Machine-learning estimates, not calculations

wurtzite GaN, O on N's site next to interstitial Ga | estimated HSE06 | stabilization energy of the pair in O_N(+1) + Ga_i(+1) + e⁻ → O_N–Ga_i(+1) 0.4 eV
wurtzite ZnO, O-on-Zn substitution and substitutional Ga on the Zn site on neighbouring sites | surrogate HSE06 | binding energy (positive if they attract) (Fermi level at mid-gap) 0.35 eV
α-Al2O3, substitutional Mg on the Al sublattice paired with interstitial Ni | estimated HSE06 (remark: shallow levels aren't counted) | E_C − ε(0/-1) 3.23 eV
zinc-blende GaSb, nearest-neighbor pair of interstitial carbon and a strontium atom occupying a gallium site | ML-predicted HSE06 | energy gain upon Sr_Ga(-1) + C_i(0) → Sr_Ga–C_i(-1) 0.42 eV
germanium, one Cu atom in an interstitial position paired with the Co interstitial at nearest-neighbour distance | ML-estimated HSE06 | binding energy associated with Co_i(+1) + Cu_i(+1) + 2 e⁻ → Co_i–Cu_i(0) 0.07 eV
zinc-blende AlAs, C_As-F_As complex | surrogate HSE06 | binding energy (attraction positive) for C_As(-1) + F_As(0) → C_As–F_As(-1) 0.16 eV
bixbyite In2O3 (Ia-3), B substituting for In next to a B atom occupying an In site | ML-predicted HSE06 | binding energy (positive if they attract) (B_In(0) + B_In(0) → B_In–B_In(0)) 0.19 eV
HfO2 (Pca21), substitutional Ta on the Hf site in the first coordination shell of one Cd atom in place of a host Hf atom | ML-HSE06 (remark: shallow levels aren't counted) | +1/0 level relative to the VBM 0.94 eV
ceria (CeO2), one F atom in place of a host O atom in the first coordination shell of the H interstitial | surrogate HSE06 (remark: shallow levels aren't counted) | ε(+1/0) above the valence band maximum 3.51 eV
SnO2 (P42/mnm), Br migration by the interstitial mechanism, rutile, charge -1 | ML-estimated r2SCAN | migration barrier 0.36 eV
Hf0.5Zr0.5O2 in hafnia's polar orthorhombic form, with Hf and Zr in alternate (001) planes, Ta-on-Hf substitution next to an interstitial Cu atom | ML-HSE06 | binding energy for all-neutral constituents 0.67 eV
silicon, Cr_i-Si_i pair | ML-estimated HSE06 (remark: shallow levels aren't counted) | +1/0 transition level relative to the CBM (downward) 0.72 eV